Learned estimates of DFT results for known or invented materials.

With ML-r2SCAN, we obtain for NbRuGe (P-62m) a predicted band gap of 0.0 eV.

Calculations on Pr incorporated on the Cd sublattice (Pr_Cd) in AgCdInSe3 (Cm, no. 8) with ML-HSE06 (remark: further charges may be stable; 4f levels left out) yield a transition level above valence band (+1/0) of 0.7 eV.

With ML-HSE06+SOC, we obtain for the In0.1875Al0.625Ga0.1875As0.375P0.625–Si1−xGex (x = 0.125) heterointerface, strained to Ge (110) (remark: this method failed a lab check) a hole barrier from the first layer into the second of -0.6 eV.

With ML-r2SCAN, we obtain for a Pt3Sb gate on a-HfO2 (remark: a learned potential made the glass; this method failed a lab check) an effective work function of 4.9 eV.

Calculations on Sb incorporated on the Te sublattice (Sb_Te) in GeTeO5 (P1, no. 1) with ML-r2SCAN with HSE06 band edges (remark: further charges may be stable) yield a transition level above valence band (0/-1) of 1.4 eV.

Calculations on YFeIn (P-62m, no. 189) with ML-r2SCAN yield a bulk modulus of 76 GPa.

Calculations on the Al(100)/ZrSe3 monolayer contact with ML-r2SCAN+rVV10 yield a unrelaxed work of separation of 1.0 J/m².

With ML-r2SCAN with HSE06's shift, we obtain for amorphous Sc56Co44 oxide (remark: a learned potential made the glass; this method failed a lab check) a predicted Tauc gap of 4.1 eV.